ML-DFT (r2SCAN) predicts that Hf2In6BSb8Au4 (P21/m) has a states at Fermi level with spin-orbit coupling of 0.283 per eV per atom.

ML-DFT (r2SCAN) gives Y2ErSi4Ge2Os10 (Pmmn, orthorhombic) a states at Fermi level with spin-orbit coupling of 0.600 per eV per atom.

ML-DFT (r2SCAN) predicts that the Zr-Pd-In compound ZrPd12In3 (P4/mmm, tetragonal) has a states at Fermi level with spin-orbit coupling of 0.544 per eV per atom.

ML-DFT (r2SCAN) predicts that the Mg-Ir-Au-Bi compound MgIrAuBi (Pmmm, orthorhombic) has a states at Fermi level with spin-orbit coupling of 0.368 per eV per atom.